Machine-learning estimates, not calculations

crystal, symmetry, system, functional, result
4H-SiC, P63mc, complex of Te substituting for C and K substituting for Si at nearest-neighbour separation, ML-predicted HSE06, pair binding energy (K_Si(-2) + Te_C(+2) → K_Si–Te_C(0)) 2.91 eV
α-GaN, -, Fe_Ga substitution next to Hf on the Ga site, ML-predicted HSE06, complex binding energy with E_F at the valence band's top 0.09 eV
w-AlN, -, Li_i-N_i complex, ML-predicted HSE06, pair binding energy at total charge -2 2.64 eV
monoclinic ZrO2, P21/c, nearest-neighbor pair of a Li_i interstitial and a Ti_Zr substitution, ML-HSE06, fixed-charge binding energy for Ti_Zr(0) + Li_i(+1) → Ti_Zr–Li_i(+1) 0.35 eV
ferroelectric orthorhombic HfO2, -, Ni interstitial next to one Sc atom in place of a host Hf atom, ML-predicted HSE06, binding energy (positive if they attract) (Sc_Hf(-1) + Ni_i(+3) → Sc_Hf–Ni_i(+2)) 1.01 eV
α-Al2O3, R-3c, Te_O substitution beside La at an Al site, estimated HSE06, energy gain upon La_Al(+1) + Te_O(+4) → La_Al–Te_O(+5) 1.15 eV